Machine-learning estimates (not first-principles results):

Crystal, Symmetry, Method, Volume [Å^3/atom]
Li₂Y₂La₂TeO₁₀, "P6̄m2, no. 187", ML-DFT-r2SCAN, 13.3
Y3Co3Ni, Cmcm, ML-DFT-r2SCAN, 18.4
CoZrUO6, P42nm, ML-r2SCAN+U, 12.9
Rb3GeTe3, C2/c, ML-r2SCAN+rVV10, 40.5
Ti₂MoSe₅S, "P6̄m2, no. 187", ML-r2SCAN+rVV10, 21.1
ScYNi₂Ge₂, "P3̄m1, no. 164", ML-DFT-r2SCAN, 17.0
YScPt₂Sn, "I4̄m2, no. 119", ML-DFT-r2SCAN, 21.1
Ir₂Ga₉, "I4₁32, no. 214", ML-DFT-r2SCAN, 16.8
Cs6Mo2O9, Fm-3m, ML-DFT-r2SCAN, 25.9
Ga₄Au₃Bi, "I4/mmm, no. 139", ML-DFT-r2SCAN, 20.5
ScMg₄Co₁₅, "P4/mmm, no. 123", ML-DFT-r2SCAN, 12.5
LiCa₃Ge₂N₅, "P1, no. 1", ML-DFT-r2SCAN, 13.6